Crystal; Method; Remark; Electron Schottky barrier [eV]
Au(100)/ScVO4(110) Schottky contact; ML-r2SCAN+rVV10 with HSE06 band edges; this method failed a lab check; 0.36
Cmcm HfSi2(010) on Pnnm OsAs2(010); ML-r2SCAN+rVV10 with HSE06 band edges; this method failed a lab check; 0.18
NdMg2(100)/rhombohedral Ga2O3(0001) Schottky contact; ML-r2SCAN+rVV10 with HSE06 band edges; "this method failed a lab check; 4f levels left out"; 0.24
NbP(001)/AlN(10-10) Schottky contact; ML-r2SCAN+rVV10 with HSE06 band edges; this method failed a lab check; 2.61
Cr3Si(110)/rhombohedral BaTiO3(11-20) Schottky contact; ML-r2SCAN+rVV10 with HSE06 band edges; this method failed a lab check; 0.27
P63/mmc PtSb(10-10) on F-43m TiNiSn(110); ML-r2SCAN+rVV10 with HSE06 band edges; this method failed a lab check; 0.11
AuSn(10-11)/BaTiF6(11-20) Schottky contact; ML-r2SCAN+rVV10 with HSE06 band edges; this method failed a lab check; 0.65
R-3m Sb(0001) on C2/c CaGa4O7(20-1); ML-r2SCAN+rVV10 with HSE06 band edges; this method failed a lab check; 1.50